{"formula": "ScGdO2Te(0001) slab", "sg": "P3m1", "xc": "ML-r2SCAN+rVV10", "surface energy per unit area [J m-2]": 0.93}
{"formula": "Sr4Bi3Ru3Pb2O18", "sg": "P1", "xc": "ML-r²SCAN", "ε∞": 9.4}
{"formula": "MgSiMo2Se9", "sg": "Pba2", "xc": "ML-r2SCAN+rVV10", "hole eff. mass [m_0]": 2.35}
{"formula": "K-terminated cubic perovskite-type KMgF3(001)/Al(111) interface", "xc": "ML-r2SCAN+rVV10", "remark": "this method failed a lab check", "work of separation [J m-2]": 0.25}
{"formula": "CuHg2AlTe4", "sg": "P212121", "xc": "ML-r²SCAN", "remark": "without LO-TO splitting", "maximum zone-center phonon frequency (no LO-TO splitting) [cm⁻¹]": 317}
{"formula": "Be/Ga2AsP(001) interface", "xc": "ML-r²SCAN", "interface energy E_int [J m-2]": 1.61}
{"formula": "Zr(0001)/1L α-In2Se3 (tetrahedral In down) contact", "xc": "ML-r2SCAN+rVV10 with HSE06 band edges", "remark": "this method failed a lab check", "n-type Schottky barrier height [eV]": 0.56}
{"formula": "SiO2/HfO2 (amorphous, oxide dipole layer with Cs/Sc = 75/25)", "xc": "ML-r²SCAN", "remark": "a learned potential made the glass; this method failed a lab check; the HfO2 is largely crystalline", "ΔVth [V]": -1.746}
{"formula": "Ru(K) alloy at 800 K", "xc": "ML-r²SCAN", "ΔG_seg (bulk → GB) [eV]": -1.70}
{"formula": "V6C5(0001) deposited on Cu(111), coincidence cell 2", "xc": "ML-r2SCAN+rVV10", "remark": "this method failed a lab check", "work of separation [J m-2]": 4.10}
{"formula": "a-Tb2Si2O7 gate dielectric on 3C-SiC", "xc": "ML-r2SCAN with hybrid band edges", "remark": "a learned potential made the glass; this method failed a lab check; 4f levels left out", "conduction band discontinuity (Tb2Si2O7 relative to 3C-SiC) [eV]": 3.23}
{"formula": "Na2Sm2Si3", "sg": "Cmcm", "xc": "ML-r²SCAN", "room-temperature resistivity [μΩ-cm]": 80}
{"formula": "crystalline HfSc/a-Al2O3, with 2 interfacial O atoms per nm²", "xc": "ML-r²SCAN", "remark": "a learned potential made the glass; this method failed a lab check", "Φm,eff [eV]": 3.41}
{"formula": "Ti3RuS6", "sg": "R-3", "xc": "ML-HSE", "estimated band gap [eV]": 0.00}
{"formula": "Hf4CuSi4/AlN(0001) interface", "xc": "ML-r²SCAN", "interface energy E_int [J m-2]": 2.03}
{"formula": "amorphous Ta67Te22La11 oxide", "xc": "ML-r²SCAN", "remark": "a learned potential made the glass", "static relative permittivity εr": 19.6}
{"formula": "SrTiN2", "sg": "P4/nmm", "xc": "ML-HSE", "formation enthalpy [eV atom⁻¹]": -1.46}
{"formula": "CuReO4(010) slab", "sg": "Cmcm", "xc": "ML-r²SCAN", "IP [eV]": 5.94}
{"formula": "Ba2HgAsP", "sg": "Cmc21", "xc": "ML-r2SCAN+rVV10", "remark": "without LO-TO splitting", "maximum zone-center phonon frequency (no LO-TO splitting) [cm⁻¹]": 239}
{"formula": "interface of β-In0.5Al1.5O3 with β-AlGaO3 on β-Al1.25In0.25Ga0.5O3(001)", "xc": "an ML model of a dielectric-dependent hybrid + SOC", "remark": "this method failed a lab check", "conduction band offset of β-AlGaO3 with respect to β-Al1.5In0.5O3 [eV]": 0.15}
{"formula": "a-Sb61Te21Se18", "xc": "ML-r2SCAN+rVV10", "remark": "a learned potential made the glass", "ΔE_form [eV atom⁻¹]": 0.01}
{"formula": "a-Sc70H30 (2.555 g/cc)", "xc": "ML-r2SCAN+rVV10", "remark": "a learned potential made the glass", "modulus of elasticity in tension [GPa]": 88}
{"formula": "Ba5(NbO4)3Cl", "sg": "P63/m", "xc": "ML-r²SCAN", "remark": "without LO-TO splitting", "maximum zone-center phonon frequency (no LO-TO splitting) [cm⁻¹]": 857}
{"formula": "CaBeB2O5", "sg": "P21/c", "case": "(010) surface, from the bulk band edges", "xc": "ML-r²SCAN", "IP [eV]": 7.10}
{"formula": "TiTe(10-11) slab", "sg": "P-6m2", "xc": "an ML model of the study of adsorption in HSE06+D4 (starting from r2SCAN's structures)", "adsorption energy E_ads of CH3 calculated using HSE06 with the D4 dispersion correction [eV]": -0.18}
{"formula": "ZnIn2Te4(001) deposited on cubic La(100)", "xc": "ML-r2SCAN+rVV10", "remark": "this method failed a lab check", "work of separation [J m-2]": 2.34}
{"formula": "ZnSi6Ge6S", "sg": "R-3", "xc": "ML-r²SCAN", "incompressibility [GPa]": 78}
{"formula": "amorphous Te81Y19 oxide", "xc": "ML-r²SCAN", "remark": "a learned potential made the glass", "energy of formation per atom [eV atom⁻¹]": -1.79}
{"formula": "NaAgIn2S4", "sg": "I-4", "xc": "ML-r2SCAN+rVV10", "formation enthalpy [eV atom⁻¹]": -0.80}
{"formula": "I41md NbP(103) on Fm-3m MgO(100)", "xc": "ML-r2SCAN+rVV10 with HSE06 band edges", "remark": "this method failed a lab check", "n-type Schottky barrier height [eV]": 4.35}
{"formula": "KGaPo2", "sg": "I4/mcm", "xc": "ML-HSE", "estimated band gap [eV]": 0.87}
{"formula": "FeCoTe3", "sg": "P21/m", "xc": "ML-r2SCAN+rVV10", "remark": "without LO-TO splitting", "maximum zone-center phonon frequency (no LO-TO splitting) [cm⁻¹]": 246}